# Neural-network predictions for known or invented materials (not calculations)

Task: estimate the ML-r²SCAN on a learned potential's paths result for Br migration by the vacancy mechanism in Nd3Si2S8Br in C2/c (charge: -1, path: the easiest).
Answer: migration energy barrier 1.6 eV

Q: What does ML-HSE06 on a learned potential's paths give for cesium vacancy (v_Cs) diffusion in hexagonal cesium yttrium sulfide CsYS2 in P63/mmc (ion charge: 1, path: the easiest)?
A: The migration energy barrier is 0.5 eV.

Q: What does ML-r²SCAN on a learned potential's paths give for aluminum vacancy (v_Al) diffusion in hexagonal Au-Al compound AuAl2 in P63/mmc (path: the easiest)?
A: The migration energy barrier is 0.8 eV.

Q: What does ML-HSE06 on a learned potential's paths give for Au migration by the vacancy mechanism in La3AuZrSe7 in P63 (charge: 1, path: the easiest)?
A: The migration energy barrier is 0.7 eV.

Task: estimate the ML-r²SCAN on a learned potential's paths result for Zr_i diffusion in hexagonal titanium zirconium nitride Ti2ZrN in P63/mmc (path: the easiest).
Answer: migration energy barrier 0.7 eV

Task: estimate the ML-HSE06 on a learned potential's paths result for O migration by the vacancy mechanism in Lu2O3 in Pca21 (charge: -2, path: the easiest).
Answer: migration energy barrier 0.8 eV

Q: What does ML-r²SCAN+rVV10 on a learned potential's paths give for sulfur vacancy (v_S) diffusion in orthorhombic Se2S in Cmcm (path: the easiest)?
A: The migration energy barrier is 0.7 eV.

Task: estimate the ML-r²SCAN on a learned potential's paths result for nickel vacancy (Va_Ni) diffusion in monoclinic nickel vanadium oxide NiV2O6 in C2/m (ion charge: 2, path: the easiest).
Answer: migration energy barrier 1.1 eV

Task: estimate the ML-r²SCAN on a learned potential's paths result for Zn migration by the interstitial mechanism in YMg2Zn9Fe17 in P-62m (path: the easiest).
Answer: migration energy barrier 0.4 eV

Task: estimate the ML-HSE06 on a learned potential's paths result for gadolinium vacancy (v_Gd) diffusion in triclinic gadolinium zirconium oxide Gd4Zr3O12 in P-1 (ion charge: 3, path: the easiest).
Answer: migration energy barrier 2.8 eV

Task: estimate the ML-r²SCAN on a learned potential's paths result for tin vacancy (v_Sn) diffusion in cubic Th-Au-Sn compound ThAu2Sn in Fm-3m (path: the easiest).
Answer: migration energy barrier 0.8 eV

Task: estimate the ML-HSE06 on a learned potential's paths result for O migration by the vacancy mechanism in Mg7Zn3O10 in Pmmm (charge: -2, path: the easiest).
Answer: migration energy barrier 1.6 eV

Q: What does ML-r²SCAN on a learned potential's paths give for nitrogen vacancy (v_N) diffusion in cubic Ti4ON3 in Pm-3m (path: the easiest)?
A: The migration energy barrier is 3.2 eV.

Task: estimate the ML-r²SCAN on a learned potential's paths result for oxygen vacancy (v_O) diffusion in monoclinic zinc gold oxide Zn2Au2O3 in P2/c (path: the easiest).
Answer: migration energy barrier 1.3 eV

Q: What does ML-r²SCAN on a learned potential's paths give for oxygen vacancy (v_O) diffusion in orthorhombic manganese rhodium oxide MnRh3O8 in Immm (path: the easiest)?
A: The migration energy barrier is 1.9 eV.

Task: estimate the ML-r²SCAN+rVV10 on a learned potential's paths result for Ag_i diffusion in orthorhombic silver beryllium tin selenide Ag2BeSnSe4 in Pmn21 (path: the easiest).
Answer: migration energy barrier 0.1 eV

Q: What does ML-r²SCAN on a learned potential's paths give for Ta migration by the vacancy mechanism in WTa in Fd-3m (path: the easiest)?
A: The migration energy barrier is 1.4 eV.

Task: estimate the ML-r²SCAN on a learned potential's paths result for N migration by the vacancy mechanism in VPt2N in R3m (path: the easiest).
Answer: migration energy barrier 2.2 eV

Q: What does ML-r²SCAN+rVV10 on a learned potential's paths give for P_i diffusion in orthorhombic nickel phosphide Ni3P2 in Aem2 (ion charge: -2, path: the easiest)?
A: The migration energy barrier is 0.7 eV.

Q: What does ML-r²SCAN on a learned potential's paths give for Ga_i diffusion in triclinic Na-Zn-Ga compound NaZn4Ga in P-1 (path: the easiest)?
A: The migration energy barrier is 0.3 eV.

Task: estimate the ML-r²SCAN on a learned potential's paths result for gallium vacancy (v_Ga) diffusion in orthorhombic potassium lithium gallium oxide K2Li3GaO4 in Cmcm (ion charge: 3, path: the easiest).
Answer: migration energy barrier 1.6 eV

Q: What does ML-r²SCAN+rVV10 on a learned potential's paths give for P migration by the interstitial mechanism in SrAl2P2 in P63/mmc (path: the easiest)?
A: The migration energy barrier is 1.0 eV.

Q: What does ML-r²SCAN on a learned potential's paths give for titanium vacancy (v_Ti) diffusion in hexagonal titanium indium carbide Ti3InC2 in P63/mmc (path: the easiest)?
A: The migration energy barrier is 3.6 eV.

Q: What does ML-r²SCAN on a learned potential's paths give for gallium vacancy (v_Ga) diffusion in hexagonal niobium gallium carbide Nb3GaC2 in P63/mmc (path: the easiest)?
A: The migration energy barrier is 0.6 eV.